Estimated by a model fitted to DFT

| crystal | method | work of separation [J/m²] |
|---|---|---|
| P63/mmc Zr(0001) on Pm-3m ZrRh3(100) | estimated r²SCAN+rVV10 | 5.73 |
| hexagonal NbN (101̄0) on top of tetragonal V₃B₂ (110) | estimated r²SCAN+rVV10 | 4.26 |